InAl₃₁Si₁₆Te₁₆ in P2, No. 3 / ML-HSEsol / formation enthalpy -0.2 eV atom⁻¹
SiB3Pt8Rh2 in C2 / ML-r²SCAN / formation enthalpy -0.3 eV atom⁻¹